Surrogate-model predictions

monoclinic HfO2 (P21/c), Ti on Hf's site next to interstitial Cu | ML-estimated DFT-HSE06 | binding energy of the complex (neutral pair from neutral constituents, isolated defects minus complex): 2.06 eV
quartz (SiO₂) (P3₂21, trigonal), Cr-Sc pair (Crᵢ–Sc_Si) | ML-estimated DFT-HSE06 | binding energy of the complex (Sc_Si′ + Crᵢ•• -> (Sc_Si–Crᵢ)•, isolated defects minus complex): 3.03 eV